Estimated by a model fitted to DFT

Ba₂ZnN₂(001) covered by WC(11-20); surrogate r2SCAN+rVV10 (remark: this method failed a lab check: work of separation); work of separation W_sep 1.81 J m-2
P63/mmc Nb2GaC(0001) on Pmmn Cu3Al(021); surrogate r2SCAN+rVV10; work of separation W_sep 3.98 J m-2
NbAs(103) covered by NiGe(001); surrogate r2SCAN+rVV10; work of separation W_sep 2.2 J m-2
Fd-3m SrPd2(100) on P63/mmc Nb2GaC(0001); surrogate r2SCAN+rVV10; work of separation W_sep 3.47 J m-2
P63/mmc Mg(0001) on F-43m AlAs(111)A; surrogate r2SCAN+rVV10 (remark: this method failed a lab check: work of separation); work of separation W_sep 1.02 J m-2
Sr₄As₂O(001) covered by TiAl(001); surrogate r2SCAN+rVV10 (remark: this method failed a lab check: work of separation); work of separation W_sep 1.24 J m-2
Ni₃P(100) covered by tetragonal YSi₂(001); surrogate r2SCAN+rVV10; work of separation W_sep 3.18 J m-2
CaO(100) covered by KO(110); surrogate r2SCAN+rVV10; work of separation W_sep 0.4 J m-2
P21/m HfSe3(001) on F-43m AlP(100); surrogate r2SCAN+rVV10; work of separation W_sep 0.38 J m-2
Sc₂C(0001) covered by IrGe₄(10-11); surrogate r2SCAN+rVV10; work of separation W_sep 2.91 J m-2
Pm-3m NiAl(111) on I4/mcm Ni2B(110); surrogate r2SCAN+rVV10; work of separation W_sep 5.32 J m-2
Bi(0001) covered by LaMg(100); surrogate r2SCAN+rVV10; work of separation W_sep 1.92 J m-2